Estimates for ideal, clean interfaces

- tetragonal V$_5$Si$_3$(110)/tetragonal ZrGeO$_4$(112): ML-r2SCAN+rVV10 (remark: this method failed a lab check: work of separation) work of separation (WoS) 2.96 J/m2
- Pnma Ni2Si(100) on Fm-3m Al(111): ML-r2SCAN+rVV10 work of separation (WoS) 3.55 J/m2
- cubic ScNi$_2$(111)/hexagonal Mo$_2$GaC(0001): ML-r2SCAN+rVV10 work of separation (WoS) 4.96 J/m2
- tetragonal Ga$_2$Te$_5$(100)/trigonal MgBr$_2$(0001): ML-r2SCAN+rVV10 work of separation (WoS) 0.17 J/m2
- tetragonal CuAu(001)/monoclinic Ga$_2$O$_3$(100): ML-r2SCAN+rVV10 (remark: this method failed a lab check: work of separation) work of separation (WoS) 1.45 J/m2
- P63/mmc NbSe2(0001) on P4/mbm Mo3B2(110): ML-r2SCAN+rVV10 work of separation (WoS) 2.36 J/m2
- cubic V$_3$Si(100)/orthorhombic GeSe(100): ML-r2SCAN+rVV10 (remark: this method failed a lab check: work of separation) work of separation (WoS) 2.46 J/m2
- tetragonal CuAu(101)/tetragonal PbBrF(001): ML-r2SCAN+rVV10 (remark: this method failed a lab check: work of separation) work of separation (WoS) 0.44 J/m2
- rhombohedral MoB$_2$(10$\bar{1}$4)/hexagonal MgTe(11$\bar{2}$0): ML-r2SCAN+rVV10 (remark: this method failed a lab check: work of separation) work of separation (WoS) 1.06 J/m2
- AgMg(110) on Bi2O3(−101) (bismite structure): ML-r2SCAN+rVV10 (remark: this method failed a lab check: a work of adhesion's change between two substrates) interfacial cleavage energy 1.04 J/m2
- Ru(0001)/Ta$_3$N$_5$(011): ML-r2SCAN+rVV10 (remark: this method failed its lab check) interfacial cleavage energy 2.14 J/m2
- Pt$_3$Sn(111)/Mo$_2$C(101): ML-r2SCAN+rVV10 (remark: this method has passed no lab check, and failed one on pairs that react) interfacial cleavage energy 3.58 J/m2
- cubic ScPd$_3$(111)/rhombohedral Ba$_3$V$_2$O$_8$(0001): ML-r2SCAN+rVV10 (remark: this method failed a lab check: work of separation) work of separation (WoS) 1.01 J/m2
- cubic ScAl$_3$(100)/rhombohedral PdCoO$_2$(01$\bar{1}$5): ML-r2SCAN+rVV10 work of separation (WoS) 3.86 J/m2
- trigonal Ti$_6$O(10$\bar{1}$0)/TiO$_2$(101) [I4$_1$/amd]: ML-r2SCAN+rVV10 (remark: this method failed a lab check: work of separation) work of separation (WoS) 3.16 J/m2
- tetragonal CoPt(101)/hexagonal Nb$_5$N$_6$(10$\bar{1}$2): ML-r2SCAN+rVV10 work of separation (WoS) 2.29 J/m2
- Fm-3m HfB12(110) on Pm-3m ThRh3(110): ML-r2SCAN+rVV10 work of separation (WoS) 5.72 J/m2
- Tl(0001)/Zr-terminated SrZrO$_3$(010): ML-r2SCAN+rVV10 (remark: this method failed a lab check: a work of adhesion's change between two substrates) interfacial cleavage energy 0.61 J/m2
- orthorhombic PtSi(100)/hexagonal NbAu$_2$(10$\bar{1}$0): ML-r2SCAN+rVV10 work of separation (WoS) 4.15 J/m2
- hexagonal Hf(10$\bar{1}$1)/tetragonal Pa(101): ML-r2SCAN+rVV10 work of separation (WoS) 3.59 J/m2
- cubic TbZn(100)/cubic ZrW$_2$(100): ML-r2SCAN+rVV10 work of separation (WoS) 3.89 J/m2
- P63/mmc TaS2(0001) on C2/m NbTe2(20-1): ML-r2SCAN+rVV10 work of separation (WoS) 0.35 J/m2
- P63/m Nb3Te4(10-10) on Fm-3m ZrO2(111): ML-r2SCAN+rVV10 (remark: this method failed a lab check: work of separation) work of separation (WoS) 1.12 J/m2
- hexagonal Tm(10$\bar{1}$1)/cubic Pt(100): ML-r2SCAN+rVV10 work of separation (WoS) 5.66 J/m2